Machine-learning estimates, not calculations

| Formula | Space group | Case | Functional | Binding energy evaluated at mid-gap [eV] |
|---|---|---|---|---|
| monoclinic HfO2 | P21/c | Li_Hf-V_Hf pair | ML-estimated HSE06 | -1.51 |